Machine-learning estimates for possibly hypothetical materials

At the ML-HSE06 level, Cl_S in CsNbS3 (cesium niobium sulfide) (Pnma) (remark: further charges may be stable) shows an E(+/0) - E_VBM of 1.38 eV.
According to ML-r2SCAN with HSE06 band edges, Nd on Sr's site in SrTeO4 (I41/a) (remark: further charges may be stable; 4f levels left out) has an E(+/0) - E_VBM of 3.82 eV.
According to ML-r2SCAN with HSE06 band edges, C on P's site in NbRuP (F-43m) (remark: further charges may be stable) has an E(+/0) - E_VBM of 0.31 eV.
According to ML-HSE06, Zn on Al's site in AlN (Fm-3m) (remark: further charges may be stable) has an E(+/0) - E_VBM of 0.15 eV.
According to ML-HSE06, O vacancy in LiGaO2 (I-42d) (remark: further charges may be stable) has an E(+/0) - E_VBM of 2.43 eV.
According to ML-r2SCAN with HSE06 band edges, v_F in LuSF (P4/nmm) (remark: further charges may be stable) has an E(+/0) - E_VBM of 2.22 eV.
According to ML-DD-RSH-CAM, Li_Ge in Li2GeO3 (C2/c) (remark: further charges may be stable) has an E(+/0) - E_VBM of 1.86 eV.
According to ML-HSE06, Ta_La in LaTaO4 (lanthanum tantalum oxide) (P2/c) (remark: further charges may be stable) has an E(+/0) - E_VBM of 4.76 eV.